Machine-learning estimates, not calculations

Formula  Space group  System  Theory  Remark  Result
4H-SiC  -  one As atom in place of a host Si atom adjacent to Mg on the Si sublattice  estimated HSE06  shallow levels aren't counted  transition level above valence band (0/-1) 0.8 eV
m-HfO2  -  N_O-Te_O pair  estimated HSE06  shallow levels aren't counted  thermodynamic -1/-3 level above the valence band 5.65 eV
h-BN  P63/mmc  Ga substituting for N paired with Na replacing a B atom  estimated HSE06  shallow levels aren't counted  ε(+3/+2) referenced to the valence band edge 0.76 eV
Hf0.5Zr0.5O2 in hafnia's polar orthorhombic form, with Hf and Zr in alternate (001) planes  -  La on the Hf site paired with substitutional Li on the Zr sublattice  ML-predicted HSE06  shallow levels aren't counted  E(-1/-2) − E_VBM 1.46 eV